Compound & Theory & Electron Schottky barrier [eV] \\
\hline
V(110) on C(110) (diamond structure) & ML-r²SCAN+rVV10 with HSE06 band edges & 4.02 \\
CoAl(110)–Al-terminated LiAlO2(101) (γ-LiAlO2 structure) interface & ML-r²SCAN+rVV10 with HSE06 band edges & 2.99 \\